Estimated by a model fitted to DFT

| Crystal | Functional | Remark | Result |
|---|---|---|---|
| P42/mnm MoO2 (100) with a Fm-3m ScB12 (110) overlayer | ML-estimated r2SCAN+rVV10 | - | work of separation per unit area 2.65 J/m2 |
| Ti (0001)/V-terminated VB2 (0001) (aluminium diboride structure) interface | ML-estimated r2SCAN+rVV10 | this method has passed no lab check, and failed one on pairs that react | interface separation energy 5.02 J/m2 |
| Pnma LaGaO3 (100) with a Pm-3m TiIr3 (100) overlayer | ML-estimated r2SCAN+rVV10 | this method failed a lab check: work of separation | work of separation per unit area 2.43 J/m2 |
| Cmcm NbB (010) with an I-42m V3S (110) overlayer | ML-estimated r2SCAN+rVV10 | - | work of separation per unit area 5.02 J/m2 |